Properties predicted by machine learning for possibly hypothetical materials.

When inverse perovskite Ti$_3$InN(110) on a rhombohedral BaTiF$_6$(11-20) substrate is calculated with ML-r2SCAN+rVV10 (remark: this method failed a lab check), the work of separation (WoS) is 1.7 J m⁻². We ran ML-r2SCAN+rVV10 with HSE06 band edges on the PdTe$_2$–1L GeSe interface (remark: this method failed a lab check) and found that its n-type SBH is 1.3 eV. When the (10-14) surface of Au$_2$ScLa$_3$As$_4$ (space group R-3m) is calculated with ML-r2SCAN meta-GGA, the work function Φ is 3.6 eV. When InSn$_2$TlBr$_6$ (space group R3) is calculated with ML-r2SCAN+rVV10, the E$_{form}$ is -0.8 eV per atom. When Ni$_8$Ti$_4$Fe (space group C2/m) is calculated with ML-r2SCAN meta-GGA, the estimated electronic band gap is 0.0 eV. When In2GaAs3 (space group P3m1) is calculated with ML-r2SCAN+rVV10, the E$_{form}$ is -0.3 eV per atom. When the (0001) surface of Mo$_5$N$_6$ (space group P6$_3$22) is calculated with ML-r2SCAN meta-GGA, the specific surface energy is 2.4 J m⁻². We ran ML-r2SCAN+U on Mg3TiO5 (space group C2/m) and found that its E$_{form}$ is -3.1 eV per atom. We ran ML-r2SCAN with hybrid band edges on the 4H-SiC–amorphous Hf$_{0.9}$Nd$_{0.1}$O$_{1.95}$ interface (remark: a learned potential made the glass; this method failed a lab check; 4f levels left out) and found that its band offset CBM(Hf$_{0.9}$Nd$_{0.1}$O$_{1.95}$) − CBM(4H-SiC) is 0.8 eV. We ran ML-r2SCAN+rVV10 with HSE06 band edges on Pb(111) bonded to Ta$_2$O$_5$(111) and found that its n-type SBH is 0.9 eV. When the (110) surface of Nb$_2$Sr$_2$O$_7$ (space group C2/m) is calculated with ML-r2SCAN meta-GGA, the valence band maximum below the vacuum level is 6.4 eV. We ran ML-r2SCAN+rVV10 on C$_{11}$H$_{10}$CuN$_4$O$_5$ (space group P-1) and found that its electron effective mass is 22 m0. When the InAs$_{1-x}$P$_x$ (x = 0.9375)/AlAs$_{1-x}$Sb$_x$ (x = 0.625) heterojunction, strained to InP (001) is calculated with ML-HSE06+SOC (remark: this method failed a lab check), the band offset CBM(AlAs$_{0.375}$Sb$_{0.625}$) − CBM(InAs$_{0.0625}$P$_{0.9375}$) is 0.6 eV. We ran ML-DFT (PBEsol) on Ga$_2$In$_2$Sr$_3$ (space group C2/m) and found that its electron-phonon resistivity at 300 K is 61 μΩ-cm. When amorphous Si42Nb40Yb18 oxide is calculated with ML-r2SCAN meta-GGA (remark: a learned potential made the glass), the formation energy E$_f$ is -2.9 eV per atom. When La$_2$PbI$_2$ (space group C2/c) is calculated with ML-r2SCAN+rVV10, the shear modulus is 15 GPa. We ran ML-r2SCAN+rVV10 with HSE06 band edges on the TiN(100)–1L MoSi$_2$N$_4$ interface (remark: this method failed a lab check) and found that its n-type SBH is -0.1 eV. We ran ML-r2SCAN+rVV10 with HSE06 band edges on Cr(110) bonded to La$_2$SiO$_5$(−101) and found that its n-type SBH is 2.1 eV. We ran ML-r2SCAN+rVV10 on amorphous La82Nb18 oxide (remark: a learned potential made the glass) and found that its ΔE$_f$ is -3.6 eV per atom. We ran ML-HSE06 hybrid DFT on B15AsSe16 (space group Cm) and found that its ε$_∞$ is 7.1. We ran ML-r2SCAN meta-GGA on Cr$_{22}$CoCd$_7$S$_{40}$ (space group C2) and found that its clamped-ion permittivity ε$_∞$ computed with the r2SCAN functional is 9. We ran ML-r2SCAN with HSE06 band edges on the point defect N$_\text{O}$ in Ga$_2$CaO$_4$ (space group I4$_1$/a) (remark: further charges may be stable) and found that its trap level E$_t$ − E$_v$ (−/0) is 2.7 eV. When the (100) surface of NbRb$_3$Se$_3$S (space group I4cm) (from the bulk band edges) is calculated with ML-HSE06 hybrid DFT, the valence band maximum below the vacuum level is 5.0 eV. We ran ML-r2SCAN meta-GGA on Sn$_4$LiSe$_8$ (space group C2/m) and found that its electron-phonon resistivity at 300 K is 80 μΩ-cm. We ran ML-HSE06 hybrid DFT on the (111) surface of Rb2ZrCl6 (space group Fm-3m) (from the bulk band edges) and found that its valence band maximum below the vacuum level is 7.7 eV. We ran ML-DFT (PBEsol) on the (001) surface of Al$_2$NiMn (space group P4/mmm) and found that its specific surface energy is 2.4 J m⁻². We ran ML-r2SCAN+rVV10 on the (121) surface of TiO$_4$C (space group Pnma) and found that its valence band maximum below the vacuum level is 7.9 eV. When SnURb$_2$S$_4$ (space group P2/m) is calculated with ML-r2SCAN+rVV10, the shear modulus is 22 GPa. When Se$_{71}$Ge$_{25}$Ga$_4$ glass is calculated with ML-HSE06 hybrid DFT (remark: a learned potential made the glass), the estimated bandgap without tail states is 2.3 eV. When Al$_3$Sr (space group Pm-3m) is calculated with ML-r2SCAN, quasi-harmonic to first order, the α$_V$/3 at room temperature (r2SCAN) is 19 ppm/K. When the cubic YZn(111)/SiO$_2$(001) (I-42d) contact is calculated with ML-r2SCAN+rVV10 with HSE06 band edges (remark: this method failed a lab check), the n-type SBH is 2.3 eV. When Pt2GaGe (space group Pmn21) is calculated with ML-r2SCAN meta-GGA, the E$_{form}$ is -0.6 eV per atom.